ML-r²SCAN+rVV10 gives monoclinic C4H14N2O6S2Zn (space group C2/c, #15) a predicted band gap of 5.11 eV.
ML-DFT-r2SCAN gives monoclinic Na3Co2AuBr12O36 (space group P2, #3) a predicted band gap of 1.07 eV.